Rough figures, taken from calculations and perturbed at random

HfO2 (Pca21), P migration by the interstitial mechanism, polar orthorhombic, charge -1 by approximate HSE06 -> kinetic barrier to long-range diffusion (along [1 0 0]) 0.62 eV
wurtzite AlN (P63mc), 1NN complex of a vacancy on the Al sublattice with Mg at a site normally held by Al by approximate HSE06 (remark: Mg_Al–v_Al can rearrange into a lower defect; v_Al can rearrange into a lower defect) -> binding energy (positive if they attract) (Mg_Al(-1) + v_Al(+1) → Mg_Al–v_Al(0)) 0.62 eV
BAs (F-43m), Zn interstitial [+2], zinc-blende by approximate r2SCAN -> long-range migration barrier (in all three dimensions) 0.71 eV
sapphire (Al2O3), nearest-neighbour configuration of the Al vacancy and the Ga-on-Al substitution by approximate HSE06 (remark: Ga_Al–v_Al can rearrange into a lower defect; v_Al can rearrange into a lower defect) -> reaction energy gain for Ga_Al(0) + v_Al(-1) → Ga_Al–v_Al(-1) 0.15 eV
zinc-blende GaAs (F-43m), vacancy on the As site next to a H_i interstitial by approximate HSE06 (remark: v_As–H_i can rearrange into a lower defect; v_As can rearrange into a lower defect) -> binding energy evaluated at mid-gap 1.63 eV
diamond cubic Si (Fd-3m), Sn on Si's site next to a vacancy of Si by approximate HSE06 -> binding energy in the neutral charge state 0.65 eV
wurtzite GaN (P63mc), B on Ga's site next to Ca on Ga's site by approximate HSE06 -> binding energy associated with B_Ga(0) + Ca_Ga(-1) → B_Ga–Ca_Ga(-1) 0.48 eV
HfZrO4 (Pc), first-neighbour pair formed by the La-on-Zr substitution and a single O vacancy, an ordered alloy by approximate HSE06 -> defect-pair binding energy for La_Zr(-1) + v_O(-2) → La_Zr–v_O(-3) 0.16 eV
β-SiC, complex of B at a C site and a P_Si substitution by approximate HSE06 -> fixed-charge binding energy for B_C(-1) + P_Si(+1) → B_C–P_Si(0) 1.61 eV
zinc-blende CdTe, V_Te-V_Te pair by approximate HSE06 -> pair binding energy (v_Te(0) + v_Te(+2) → v_Te–v_Te(+2)) 0.41 eV
monoclinic ZrO2 (P21/c), substitutional yttrium on the zirconium sublattice next to a F_i interstitial by approximate HSE06 (remark: Y_Zr–F_i can rearrange into a lower defect; F_i can rearrange into a lower defect) -> binding energy (positive if they attract) (Fermi level at mid-gap) 0.09 eV
β-Ga2O3 (C2/m), first-neighbour pair formed by S substituting for O and Hf on the Ga sublattice by approximate HSE06 (remark: Hf_Ga–S_O(+5) may not be converged; the host may rearrange around Hf_Ga–S_O(+5)) -> transition level above valence band (+5/+3) 0.46 eV
bixbyite In2O3, Sc(In) diffusing via V(In) carrying total charge -3 by approximate HSE06 -> migration barrier (in all three dimensions) 2.11 eV